arsenic-antimony-selenium-sulfur glass (5 at.% As, 23 at.% Sb, 34 at.% Se and 38 at.% S) was studied in an ML model of a learned potential, where its density equals 4.14 g/cm³.
gallium-arsenic-selenium glass (12 at.% Ga, 14 at.% As and 74 at.% Se) was studied in an ML model of a learned potential, where its density equals 4.33 g/cm³.
Within an ML model of a learned potential, La<sub>18.5</sub>Si<sub>13.7</sub>Y<sub>4.8</sub>Ti<sub>3.2</sub>O<sub>41.2</sub>N<sub>18.5</sub> glass is found to have a density of 5.02 g/cm³.
Si<sub>17.1</sub>Ta<sub>15.1</sub>O<sub>59.7</sub>N<sub>8.1</sub> glass was studied in an ML model of a learned potential, where its density equals 4.61 g/cm³.